Surrogate-model predictions

{"formula": "beta-Ga2O3", "case": "Re_Ga-O_i complex", "xc": "ML-HSE06", "remark": "shallow levels aren't counted", "+3/+2 charge-state transition energy above the VBM [eV]": 0.97}
{"formula": "α-quartz GeO2", "case": "N on O's site next to Sr on Ge's site", "xc": "surrogate HSE06", "remark": "shallow levels aren't counted", "0/-1 level, VBM-referenced [eV]": 2.95}
{"formula": "c-In2O3", "case": "Re-on-In substitution next to an extra F atom between lattice sites", "xc": "surrogate HSE06", "remark": "shallow levels aren't counted", "ε(+1/0) above the valence band maximum [eV]": 2.58}
{"formula": "alpha-quartz SiO2", "sg": "P3221", "case": "Sn on Si's site next to interstitial vanadium (V, which isn't a vacancy)", "xc": "surrogate HSE", "remark": "shallow levels aren't counted", "transition level above valence band (0/-1) [eV]": 6.42}
{"formula": "HfZrO4", "sg": "Pc", "case": "Li on the Zr sublattice and the V_O defect side by side, an ordered alloy", "xc": "ML-estimated HSE06", "remark": "shallow levels aren't counted", "-3/-5 thermodynamic level (from VBM) [eV]": 5.55}
{"formula": "zinc-blende AlAs", "case": "F at an As site beside C in place of one As atom", "xc": "surrogate HSE06", "remark": "shallow levels aren't counted", "ε(0/-1) above the valence band maximum [eV]": 1.34}
{"formula": "2H-MoS2", "sg": "P63/mmc", "case": "substitutional Be on the Mo sublattice paired with Ti substituting for Mo", "xc": "ML-estimated HSE06", "remark": "shallow levels aren't counted", "0/-1 ionization level above the VBM [eV]": 0.03}
{"formula": "wurtzite AlN", "case": "nearest-neighbour configuration of a single O atom replacing N and a single O atom replacing N", "xc": "ML-HSE06", "remark": "shallow levels aren't counted", "transition level above valence band (+2/0) [eV]": 4.26}
{"formula": "crystalline InGaZnO4, with Ga and Zn ordered in rows", "case": "H interstitial beside substitutional Ag on the Ga sublattice", "xc": "ML-predicted HSE06", "remark": "shallow levels aren't counted", "ε(0/-1) above the valence band maximum [eV]": 1.09}
{"formula": "4H-SiC", "case": "complex of Sn occupying one Si site and Ti occupying one Si site at nearest-neighbour separation", "xc": "ML-HSE06", "remark": "shallow levels aren't counted", "0/-1 level, VBM-referenced [eV]": 3.02}
{"formula": "SiGe, ordered as zinc blende (the real alloy is random)", "case": "Li_i defect with C at a site normally held by Si as its nearest neighbour", "xc": "ML-predicted HSE06", "remark": "shallow levels aren't counted", "thermodynamic charge transition level (+1/-1) from the valence band [eV]": 1.09}
{"formula": "α-Al2O3", "case": "substitutional Ge on the Al sublattice beside Cu on the Al site", "xc": "estimated HSE06", "remark": "shallow levels aren't counted", "transition level above valence band (-1/-3) [eV]": 6.46}